Approximate values from a learned model for possibly hypothetical materials (not calculations)

Calculations on HfCoNiSi in I-4m2 with ML-r2SCAN meta-GGA yield a lowest plasmon of 19 eV. Calculations on Ca3Fe4Sn4 in I-43m with ML-r2SCAN meta-GGA yield a lowest plasmon of 13 eV.